1. junction between InAs0.375P0.5625Sb0.0625 and In0.25Al0.0625Ga0.6875Sb, (110) orientation, at the in-plane lattice constant of InP0.5625Sb0.4375: ML-HSE06 + SOC (remark: this method failed a lab check) Ev(InAs0.375P0.5625Sb0.0625) - Ev(In0.25Al0.0625Ga0.6875Sb) -0.66 eV
2. junction between Al0.125Ga0.875As0.8125P0.1875 and AlAs, (001) orientation, at the in-plane lattice constant of GaAs: ML-HSE06 + SOC (remark: this method failed a lab check) Ev(Al0.125Ga0.875As0.8125P0.1875) - Ev(AlAs) 0.46 eV
3. junction between AlAs1−xSbx (x = 0.4375) and In0.5625Al0.1875Ga0.25As, (110) orientation, at the in-plane lattice constant of InP: ML-HSE06 + SOC (remark: this method failed a lab check) Ev(AlAs0.5625Sb0.4375) - Ev(In0.5625Al0.1875Ga0.25As) 0.02 eV
4. junction between AlSb and In0.625Ga0.375As0.5Sb0.5, (001) orientation, at the in-plane lattice constant of GaSb: ML-HSE06 + SOC (remark: this method failed a lab check) Ev(AlSb) - Ev(In0.625Ga0.375As0.5Sb0.5) -0.19 eV
5. AlAs0.75P0.25/GaAs0.625Sb0.375 on GaAs(001): ML-HSE06 + SOC (remark: this method failed a lab check) Ev(AlAs0.75P0.25) - Ev(GaAs0.625Sb0.375) -1.25 eV
6. MgTe/CdS0.125Te0.875 on CdTe(001): ML-HSE06 + SOC (remark: this method failed a lab check) Ev(MgTe) - Ev(CdS0.125Te0.875) -0.60 eV
7. junction between In0.125Al0.625Ga0.25N and In0.1875Al0.5Ga0.3125N, (0001) orientation, at the in-plane lattice constant of MgO: ML-HSE06 + SOC (remark: this method failed a lab check) Ev(In0.125Al0.625Ga0.25N) - Ev(In0.1875Al0.5Ga0.3125N) -0.20 eV
8. In0.4375Ga0.5625P/Si0.625Ge0.25Sn0.125 on AlAs(001): ML-HSE06 + SOC (remark: this method failed a lab check) Ev(In0.4375Ga0.5625P) - Ev(Si0.625Ge0.25Sn0.125) -0.64 eV
9. junction between ZnxCd1−xSe (x = 0.4375) and AlxGa1−xSb (x = 0.9375), (001) orientation, at the in-plane lattice constant of Zn0.25Cd0.75Se: ML-HSE06 + SOC (remark: this method failed a lab check) Ev(Zn0.4375Cd0.5625Se) - Ev(Al0.9375Ga0.0625Sb) -1.30 eV
10. Al0.0625Ga0.9375As0.1875Sb0.8125/In0.5Ga0.5As0.25P0.3125Sb0.4375 on GaSb(001): ML-HSE06 + SOC (remark: this method failed a lab check) Ev(Al0.0625Ga0.9375As0.1875Sb0.8125) - Ev(In0.5Ga0.5As0.25P0.3125Sb0.4375) 0.21 eV
11. InAs/Al0.6875Ga0.3125As on GaAs(001): ML-HSE06 + SOC (remark: this method failed a lab check) Ev(InAs) - Ev(Al0.6875Ga0.3125As) 0.71 eV
12. In0.375Ga0.625As0.375P0.625/GaAs0.125P0.875 on GaAs0.125P0.875(001): ML-HSE06 + SOC (remark: this method failed a lab check) Ev(In0.375Ga0.625As0.375P0.625) - Ev(GaAs0.125P0.875) 0.37 eV
13. junction between HgxMg1−xS (x = 0.625) and Si1−xGex (x = 0.5), (110) orientation, at the in-plane lattice constant of ZnSe0.75Te0.25: ML-HSE06 + SOC (remark: this method failed a lab check) Ev(Hg0.625Mg0.375S) - Ev(Si0.5Ge0.5) -1.38 eV
14. junction between InxAl1−xAs (x = 0.6875) and AlxGa1−xP (x = 0.875), (110) orientation, at the in-plane lattice constant of GaSb: ML-HSE06 + SOC (remark: this method failed a lab check) Ev(In0.6875Al0.3125As) - Ev(Al0.875Ga0.125P) 0.26 eV
15. GaAs/Al0.625Ga0.375P on Zn0.875Cd0.125Se(001): ML-HSE06 + SOC (remark: this method failed a lab check) Ev(GaAs) - Ev(Al0.625Ga0.375P) 0.66 eV
16. InAs/In0.0625Ga0.9375Sb on InP(001): ML-HSE06 + SOC (remark: this method failed a lab check) Ev(InAs) - Ev(In0.0625Ga0.9375Sb) -0.73 eV
17. junction between InxGa1−xP (x = 0.125) and GaAs1−xPx (x = 0.6875), (001) orientation, at the in-plane lattice constant of In0.0625Al0.9375P: ML-HSE06 + SOC (remark: this method failed a lab check) Ev(In0.125Ga0.875P) - Ev(GaAs0.3125P0.6875) -0.18 eV
18. junction between InxGa1−xAs (x = 0.1875) and In0.5Ga0.5As0.5Sb0.5, (001) orientation, at the in-plane lattice constant of In0.75Al0.25As: ML-HSE06 + SOC (remark: this method failed a lab check) Ev(In0.1875Ga0.8125As) - Ev(In0.5Ga0.5As0.5Sb0.5) -0.25 eV
19. junction between ZnS0.375Se0.3125Te0.3125 and In0.5Al0.5As0.6875P0.3125, (001) orientation, at the in-plane lattice constant of AlAs0.875P0.125: ML-HSE06 + SOC (remark: this method failed a lab check) Ev(ZnS0.375Se0.3125Te0.3125) - Ev(In0.5Al0.5As0.6875P0.3125) -0.25 eV
20. junction between Hg0.0625Mg0.9375S0.875Se0.125 and GaAs, (001) orientation, at the in-plane lattice constant of GaAs: ML-HSE06 + SOC (remark: this method failed a lab check) Ev(Hg0.0625Mg0.9375S0.875Se0.125) - Ev(GaAs) -2.07 eV
21. junction between InxGa1−xAs (x = 0.875) and Al0.375Ga0.625As0.5625Sb0.4375, (001) orientation, at the in-plane lattice constant of GaAs: ML-HSE06 + SOC (remark: this method failed a lab check) Ev(In0.875Ga0.125As) - Ev(Al0.375Ga0.625As0.5625Sb0.4375) -0.12 eV
22. junction between HgxMg1−xS (x = 0.1875) and In0.3125Al0.6875As0.8125Sb0.1875, (110) orientation, at the in-plane lattice constant of InAs: ML-HSE06 + SOC (remark: this method failed a lab check) Ev(Hg0.1875Mg0.8125S) - Ev(In0.3125Al0.6875As0.8125Sb0.1875) -1.61 eV
23. AlAs0.6875P0.3125/In0.375Al0.625As0.125P0.875 on GaAs(001): ML-HSE06 + SOC (remark: this method failed a lab check) Ev(AlAs0.6875P0.3125) - Ev(In0.375Al0.625As0.125P0.875) 0.08 eV
24. junction between GaAs1−xPx (x = 0.1875) and AlAs1−xPx (x = 0.3125), (001) orientation, at the in-plane lattice constant of GaP: ML-HSE06 + SOC (remark: this method failed a lab check) Ev(GaAs0.8125P0.1875) - Ev(AlAs0.6875P0.3125) 0.69 eV
25. junction between CdxMg1−xTe (x = 0.1875) and CdS0.1875Se0.0625Te0.75, (001) orientation, at the in-plane lattice constant of In0.8125Al0.1875Sb: ML-HSE06 + SOC (remark: this method failed a lab check) Ev(Cd0.1875Mg0.8125Te) - Ev(CdS0.1875Se0.0625Te0.75) -0.42 eV
26. junction between InxGa1−xP (x = 0.3125) and Al0.75Ga0.25As0.6875Sb0.3125, (001) orientation, at the in-plane lattice constant of GaAs: ML-HSE06 + SOC (remark: this method failed a lab check) Ev(In0.3125Ga0.6875P) - Ev(Al0.75Ga0.25As0.6875Sb0.3125) -0.57 eV
27. junction between MgS and Zn0.3125Mg0.6875S0.5Se0.5, (001) orientation, at the in-plane lattice constant of AlAs0.25P0.75: ML-HSE06 + SOC (remark: this method failed a lab check) Ev(MgS) - Ev(Zn0.3125Mg0.6875S0.5Se0.5) -0.89 eV
28. junction between In0.125Al0.6875Ga0.1875As and InxAl1−xP (x = 0.8125), (001) orientation, at the in-plane lattice constant of InP: ML-HSE06 + SOC (remark: this method failed a lab check) Ev(In0.125Al0.6875Ga0.1875As) - Ev(In0.8125Al0.1875P) 0.26 eV
29. junction between AlxGa1−xAs (x = 0.3125) and AlxGa1−xAs (x = 0.25), (001) orientation, at the in-plane lattice constant of GaAs: ML-HSE06 + SOC (remark: this method failed a lab check) Ev(Al0.3125Ga0.6875As) - Ev(Al0.25Ga0.75As) -0.03 eV
30. junction between GaP1−xSbx (x = 0.6875) and Ge1−xSnx (x = 0.125), (110) orientation, at the in-plane lattice constant of Ge: ML-HSE06 + SOC (remark: this method failed a lab check) Ev(GaP0.3125Sb0.6875) - Ev(Ge0.875Sn0.125) -0.13 eV
31. junction between InP and In0.375Al0.5625Ga0.0625As, (001) orientation, at the in-plane lattice constant of GaP0.125Sb0.875: ML-HSE06 + SOC (remark: this method failed a lab check) Ev(InP) - Ev(In0.375Al0.5625Ga0.0625As) -0.19 eV
32. In0.375Ga0.625As0.0625Sb0.9375/InAs on InAs(001): ML-HSE06 + SOC (remark: this method failed a lab check) Ev(In0.375Ga0.625As0.0625Sb0.9375) - Ev(InAs) 0.71 eV